Surrogate-model predictions for real and hypothetical materials:

[ML-r2SCAN] Ba2Mg2TaZnPd10 in P4/mmm: real dielectric function ε_1(633 nm) = 0
[ML-r2SCAN] GdRu2P2 in I4/mmm: real dielectric function ε_1(633 nm) = 5